Estimated by a model fitted to DFT

ML-predicted HSE06 gives a nearest-neighbor pair of Na on the Ga site and an Ag_Ga substitution in zinc-blende GaSb a reaction energy gain for Ag_Ga(-1) + Na_Ga(-2) → Ag_Ga–Na_Ga(-3) of -0.26 eV.
ML-estimated HSE06 gives the Si-on-Ga substitution directly beside Mo occupying one Ga site in β-Ga2O3 (space group C2/m) a binding energy (positive if they attract) (between neutral defects) of 0 eV.
surrogate HSE06 predicts that the Cu_B-V_As pair in zinc-blende BAs has an energy lowering upon pairing, Cu_B(0) + v_As(+1) → Cu_B–v_As(+1) of 2.39 eV.
ML-HSE06 gives Nb substituting for In paired with a single Zn vacancy at nearest-neighbour distance in InGaZnO4 (space group P2/m) (an ordered alloy) a complex binding energy, Nb_In(+2) + v_Zn(-1) → Nb_In–v_Zn(+1) of 1.08 eV.
estimated HSE06 gives a nearest-neighbor pair of Si at a C site and Pt on the C site in 4H-SiC a binding energy (positive if they attract) (Pt_C(+2) + Si_C(0) → Pt_C–Si_C(+2)) of 0.65 eV.
ML-predicted HSE06 predicts that boron replacing a magnesium atom paired with a Zn_Mg substitution in rock-salt MgO has a binding energy of the complex formed via B_Mg(-1) + Zn_Mg(0) → B_Mg–Zn_Mg(-1) of 1.1 eV.
surrogate HSE06 predicts that substitutional Ca on the Al site in the first coordination shell of Sr at a site normally held by Al in α-Al2O3 (space group R-3c) has a complex binding energy, Ca_Al(+1) + Sr_Al(+1) → Ca_Al–Sr_Al(+2) of 0.81 eV.
ML-HSE06 gives the Ca_Si-F_i pair in α-quartz SiO2 a defect-pair binding energy for Ca_Si(-2) + F_i(-1) → Ca_Si–F_i(-3) of -0.82 eV.
estimated HSE06 predicts that one Hf atom in place of a host Ca atom immediately neighbouring one Ta atom in place of a host Ca atom in fluorite CaF2 has a binding energy (positive if they attract) (Hf_Ca(+1) + Ta_Ca(+1) → Hf_Ca–Ta_Ca(+2)) of 0.19 eV.
estimated HSE06 predicts that a single H interstitial and P at a site normally held by O side by side in hexagonal La2O3 (space group P-3m1) has a binding energy for P_O(-1) + H_i(-1) → P_O–H_i(-2) of 0.18 eV.
estimated HSE06 predicts that one I atom in place of a host N atom next to the Ge_Al substitutional defect in wurtzite AlN has a binding energy of the +3 complex of -1.26 eV.
ML-predicted HSE06 predicts that Ti in place of one In atom next to a vacancy on the P site in zinc-blende InP has a binding energy (attraction positive) for Ti_In(0) + v_P(+1) → Ti_In–v_P(+1) of 0.38 eV.
ML-estimated HSE06 gives In on Ga's site next to Sc on Ga's site in cubic GaAs a stabilization energy of the pair in In_Ga(0) + Sc_Ga(0) → In_Ga–Sc_Ga(0) of -0.01 eV.
ML-HSE06 predicts that interstitial Mn in the first coordination shell of Sr occupying one Hf site in ferroelectric orthorhombic HfO2 has an energy lowering upon pairing, Sr_Hf(-2) + Mn_i(+2) → Sr_Hf–Mn_i(0) of 1.15 eV.
surrogate HSE06 gives chlorine on the oxygen site next to substitutional molybdenum on the zirconium sublattice in monoclinic ZrO2 (space group P21/c) a stabilization energy of the pair in Cl_O(+1) + Mo_Zr(-1) → Cl_O–Mo_Zr(0) of 0.68 eV.
surrogate HSE06 gives P on Se's site next to Ti on W's site in 2H-WSe2 (space group P63/mmc) a pair binding energy for a Fermi level at the valence band's top of 0.2 eV.
ML-HSE06 predicts that Ca at a site normally held by Si directly beside a single Ti atom replacing Si in β-Si3N4 has a charge-conserving binding energy for Ca_Si(-1) + Ti_Si(0) → Ca_Si–Ti_Si(-1) of 0.34 eV.
surrogate HSE06 gives a Cu_i interstitial beside I on the O site in fluorite CeO2 a binding energy for I_O(-1) + Cu_i(-1) → I_O–Cu_i(-2) of 0.57 eV.
ML-predicted HSE06 predicts that the As_N-Hf_Ga pair in wurtzite GaN (space group P63mc) has a Fermi-level-dependent binding energy at the conduction band's bottom of -0.17 eV.
estimated HSE06 predicts that a single Cl interstitial with Al occupying one Ge site as its nearest neighbour in rutile GeO2 has a binding energy for E_F pinned at the valence band's top of 1.26 eV.
ML-HSE06 gives B at a site normally held by N directly beside Cd occupying one B site in h-BN (space group P63/mmc) a binding energy (positive if they attract) (B_N(+1) + Cd_B(0) → B_N–Cd_B(+1)) of 3.81 eV.
ML-predicted HSE06 gives an Al atom occupying a Hf site paired with a missing Hf atom in HfZrO4 (space group Pc) (an ordered alloy) a neutral complex dissociation energy of 1.15 eV.
estimated HSE06 gives I on C's site next to O on C's site in diamond a binding energy (positive if they attract) (Fermi level at the valence band's top) of 1.25 eV.
ML-predicted HSE06 gives O substituting for Te next to a Mn_i interstitial in zinc-blende ZnTe a complex binding energy, O_Te(0) + Mn_i(-1) → O_Te–Mn_i(-1) of 0.4 eV.
ML-estimated HSE06 gives the B_Be-B_Be pair in wurtzite BeO an energy lowering upon pairing, B_Be(-3) + B_Be(-1) → B_Be–B_Be(-4) of 0.72 eV.
ML-HSE06 predicts that a nearest-neighbor pair of an extra, interstitial N atom and W replacing an In atom in bixbyite In2O3 (space group Ia-3) has an energy lowering upon pairing, W_In(+3) + N_i(+1) → W_In–N_i(+4) of -0.83 eV.
estimated HSE06 predicts that one Y atom in place of a host Hf atom and a single Fe atom replacing Si side by side in hafnon (HfSiO4) has a binding energy of the neutral pair of 1.38 eV.
surrogate HSE06 predicts that Mg substituting for Ga next to Sr substituting for Ga in zinc-blende GaP has a binding energy (positive if they attract) (Fermi level at the valence band's top) of 0.48 eV.
ML-estimated HSE06 predicts that a nearest-neighbor pair of sodium replacing an indium atom and iron in place of one indium atom in CuAu-type InGaAs2 (an ordered alloy) has a charge-conserving binding energy for Fe_In(0) + Na_In(-1) → Fe_In–Na_In(-1) of 0.25 eV.
ML-HSE06 gives substitutional Pd on the Si site paired with the Au-on-Si substitution at nearest-neighbour distance in silicon a reaction energy gain for Au_Si(-1) + Pd_Si(0) → Au_Si–Pd_Si(-1) of 1.59 eV.
ML-HSE06 gives an extra C atom between lattice sites immediately neighbouring Zr at a site normally held by Zn in zinc-blende ZnS a binding energy (positive if they attract) (Fermi level at mid-gap) of 0.91 eV.
ML-HSE06 gives a nearest-neighbor pair of a sodium interstitial and a missing germanium atom in SiGe, ordered as zinc blende (the real alloy is random) a reaction energy gain for v_Ge(-1) + Na_i(+1) → v_Ge–Na_i(0) of 1.03 eV.